(110) triclinic AgZrF6 surface [P-1] | ML-r2SCAN meta-GGA | ionization potential (IP): 8.90 eV